Within ML-r²SCAN+rVV10, CsSrCl3 (Pm-3m) is found to have a mean electron effective mass of 0.39 m_e. Within ML-r²SCAN+rVV10, CsRbPtSe2 (Imm2) is found to have a mean electron effective mass of 0.86 m_e. Within ML-r²SCAN, Sr₄Sn₃F₁₄ (P6̄2m) is found to have a mean electron effective mass of 1.02 m_e. Bi2AlGaO6 (P21/c) was studied in ML-r²SCAN, where its mean electron effective mass equals 0.56 m_e. Within ML-r²SCAN, ordered Cd₀.₈₇₅Zn₀.₁₂₅Te (F4̄3m) is found to have a mean electron effective mass of 0.101 m_e. Within ML-r²SCAN, Ca₂CrReTcO₁₂ (Pba2) is found to have a mean electron effective mass of 10.6 m_e. Within ML-r²SCAN+rVV10, ordered Hf₀.₇₅Ti₀.₂₅S₂ (P1) is found to have a mean electron effective mass of 1.31 m_e. Within ML-r²SCAN, Y₂ScRuO₇ (Amm2) is found to have a mean electron effective mass of 2.28 m_e. Within ML-HSE06 with spin-orbit coupling where it matters, over all directions, Mg₂ZnO₃ (Cmc2₁) is found to have a mean electron effective mass of 0.35 m_e. Within ML-r²SCAN+U+rVV10, NbNICl3 (P21/m) is found to have a mean electron effective mass of 4.2 m_e. K₂CuAsCl₆ (C2) was studied in ML-r²SCAN+rVV10, where its mean electron effective mass equals 0.54 m_e. Within ML-r²SCAN+rVV10, HgCdTe2 (P42/m) is found to have a mean electron effective mass of 0.31 m_e. Within ML-r²SCAN, Cu₂MnGeSe₄ (P2₁/c) is found to have a mean electron effective mass of 0.220 m_e. Within ML-r²SCAN+U, Mn2TcHgF12 (P-1) is found to have a mean electron effective mass of 3.4 m_e. Within ML-r²SCAN+U, Hf₂CO₂ (P2₁/m) is found to have a mean electron effective mass of 0.59 m_e. Sr₃Al₂(HPO₃)₆ (R3̄) was studied in ML-r²SCAN, where its mean electron effective mass equals 1.42 m_e.